# Surrogate-model predictions for real and hypothetical materials

Within ML-r²SCAN, Ca₃Al₂O₆ (tricalcium aluminate) [I4/mmm] is found to have a zone-center wavenumber ν_LO of the highest longitudinal mode of 849 1/cm.

Within ML-r2SCAN+U, Ca₃MnNb₂O₉ [P3̄m1] is found to have a zone-center wavenumber ν_LO of the highest longitudinal mode of 842 1/cm.

Cs₃NbS₄ [I4̄3m] was studied in ML-r2SCAN+rVV10, where its zone-center wavenumber ν_LO of the highest longitudinal mode equals 448 1/cm.

LiSnVO₄ [Pnma] was studied in ML-r2SCAN+U, where its zone-center wavenumber ν_LO of the highest longitudinal mode equals 790 1/cm.